Surrogate-model predictions

Task: estimate the ML-HSE06 result for Ge-site Lu neighboring Ge-site Mg (LuGe–MgGe) in alpha-quartz germanium(IV) oxide.
Answer: binding energy for neutral defects (positive if bound) 2.15 eV

Task: estimate the surrogate HSE06 result for Zn-site C neighboring O-site Cl (CZn–ClO) in wurtzite zinc monoxide (#186).
Answer: binding energy for C_Zn•• + Cl_O• -> (C_Zn-Cl_O)••• (positive if bound) -0.59 eV

Q: What does surrogate r²SCAN give for diffusion of interstitial Ni in yttrium(III) fluoride (YF₃) (#62) (orthorhombic, charge state +1)?
A: The migration barrier is 1.28 eV.

Task: estimate the ML-HSE06 result for Sb-site C neighboring the C interstitial (C_Sb–Cᵢ) in gallium(III) antimonide-I (remark: shallow levels aren't counted).
Answer: (−1/+1) charge transition level below the CBM 0.42 eV